compound	symmetry	functional	plasma energy ħω_p [eV]
Ge3Ni2Zn2	C2/m, #12	ML-r²SCAN	5.4
SrPdSn	C2/m	ML-r²SCAN	3.5